Estimated by a model fitted to DFT

Compound & Space group & Case & Theory & Result \\
\hline
crystalline InGaZnO4, with Ga and Zn ordered in rows & - & first-neighbour pair formed by the Hf-on-Zn substitution and Sn substituting for Ga & estimated HSE06 & binding energy (positive if they attract) (between neutral defects) -0.52 eV \\
zinc-blende AlAs & F-43m & Be_Al-Mo_Al complex & estimated HSE06 & binding energy (positive if they attract) (Fermi level at the conduction band's bottom) -0.17 eV \\
bulk 2H-MoS2 & - & K interstitial immediately neighbouring one Al atom in place of a host Mo atom & ML-HSE06 & complex binding energy, Al_Mo(-1) + K_i(+1) → Al_Mo–K_i(0) 0.64 eV \\
alpha-quartz SiO2 & P3221 & complex of sulfur in place of one oxygen atom and zinc at a silicon site & estimated HSE06 & charge-conserving binding energy for S_O(+1) + Zn_Si(+1) → S_O–Zn_Si(+2) 5.92 eV \\
wurtzite AlN & - & nearest-neighbor pair of selenium substituting for nitrogen and carbon on the nitrogen site & ML-predicted HSE06 & binding energy associated with C_N(+1) + Se_N(+1) → C_N–Se_N(+2) 0.41 eV \\
β-Si3N4 & - & Nb on the Si sublattice and Ti at a site normally held by Si side by side & ML-estimated HSE06 & binding energy (positive if they attract) (between neutral defects) 0.61 eV \\
wurtzite GaN & - & single Cu atom replacing Ga immediately neighbouring one Mn atom in place of a host Ga atom & ML-predicted HSE06 & fixed-charge binding energy for Cu_Ga(0) + Mn_Ga(+1) → Cu_Ga–Mn_Ga(+1) 0.92 eV \\
cubic diamond (C) & - & 1NN complex of Si on the C sublattice with Cl at an interstitial site & ML-HSE06 & complex binding energy with E_F at mid-gap 0.32 eV \\
4H-SiC & - & interstitial beryllium beside chlorine replacing a silicon atom & ML-predicted HSE06 & fixed-charge binding energy (q = 0) 2.74 eV \\
diamond cubic Si & - & Bi_Si-Fe_i complex & ML-estimated HSE06 & binding energy (positive if they attract) (Fermi level at the valence band's top) -0.37 eV \\
wurtzite BeO & - & Ca_Be substitutional defect and the Be monovacancy side by side & ML-estimated HSE06 & neutral complex dissociation energy 1.73 eV \\
monoclinic HfO2 & - & S occupying one O site and the Na_i defect side by side & ML-estimated HSE06 & stabilization energy of the pair in S_O(+2) + Na_i(+1) → S_O–Na_i(+3) -0.24 eV \\
wurtzite ZnO & P63mc & Si on O's site next to interstitial Li & ML-predicted HSE06 & binding energy (Fermi level at the conduction band's bottom) 0.33 eV \\
CuAu-I ordered InGaAs2 & P-4m2 & Cl on As's site next to Sc on Ga's site, an ordered alloy & estimated HSE06 & defect-pair binding energy for Cl_As(0) + Sc_Ga(0) → Cl_As–Sc_Ga(0) 0.49 eV \\
θ-Al2O3 & - & iron on the aluminum site next to nitrogen substituting for oxygen & estimated HSE06 & binding energy (positive if they attract) (between neutral defects) 0.6 eV \\
zinc-blende GaAs & F-43m & nearest-neighbour pair of Fe at a site normally held by Ga and a single As atom replacing Ga & ML-estimated HSE06 & association energy for As_Ga(+2) + Fe_Ga(0) → As_Ga–Fe_Ga(+2) 0.11 eV \\
tetragonal SrTiO3 & I4/mcm & Cu_Sr-Sc_Ti pair & ML-predicted HSE06 & binding energy (positive if they attract) (Fermi level at the conduction band's bottom) -0.02 eV \\
germanium & - & In on Ge's site next to interstitial Ni & ML-predicted HSE06 & binding energy (Fermi level at the valence band's top) 0.39 eV \\
zinc-blende InP & - & C on P's site next to Ga on P's site & ML-predicted HSE06 & binding energy with pair and constituents neutral 1.19 eV \\
zircon, ZrSiO4 & - & complex of a beryllium atom occupying a silicon site and substitutional niobium on the zirconium sublattice & surrogate HSE06 & fixed-charge binding energy (q = -2) 0.23 eV \\
rutile GeO2 & - & nearest-neighbour pair of the Si-on-Ge substitution and one Ni atom in an interstitial position & estimated HSE06 & pair binding energy (Si_Ge(0) + Ni_i(+2) → Si_Ge–Ni_i(+2)) 0.16 eV \\
beta-Ga2O3 & - & single H interstitial directly beside substitutional Ta on the Ga site & ML-HSE06 & complex binding energy with E_F at mid-gap -0.69 eV \\
c-In2O3 & - & Nb on In's site next to interstitial Mn & estimated HSE06 & fixed-charge binding energy (q = +2) 0.15 eV \\
α-SnO & - & first-neighbour pair formed by an extra Li atom between lattice sites and an extra K atom between lattice sites & surrogate HSE06 & binding energy (positive if they attract) (K_i(+1) + Li_i(+1) → K_i–Li_i(+2)) -0.08 eV \\
Hf0.5Zr0.5O2 in hafnia's polar orthorhombic form, with Hf and Zr in alternate (001) planes & - & Ca_Hf-Te_O pair & ML-predicted HSE06 & fixed-charge binding energy (q = -4) 0.03 eV \\
zinc-blende GaP & - & chlorine interstitial beside strontium on the gallium site & ML-HSE06 & pair binding energy (Sr_Ga(-1) + Cl_i(+1) → Sr_Ga–Cl_i(0)) 0.88 eV \\
zinc-blende CdTe & - & nearest-neighbour configuration of the Ca_Cd substitutional defect and an extra O atom between lattice sites & ML-HSE06 & binding energy (positive if they attract) (Ca_Cd(0) + O_i(+1) → Ca_Cd–O_i(+1)) 0.29 eV \\
rock-salt MgO & - & nearest-neighbour configuration of Cl substituting for O and one Al atom in place of a host Mg atom & surrogate HSE06 & energy lowering upon pairing, Al_Mg(+1) + Cl_O(+1) + e⁻ → Al_Mg–Cl_O(+1) 0.02 eV \\
rhombohedral LaAlO3 & - & C-on-O substitution directly beside one Mo atom in place of a host Al atom & ML-HSE06 & binding energy (positive if they attract) (C_O(+4) + Mo_Al(+3) → C_O–Mo_Al(+7)) -1.53 eV \\
monoclinic ZrO2 & P21/c & Te on O's site next to interstitial O & estimated HSE06 & binding energy for all-neutral constituents 1.55 eV \\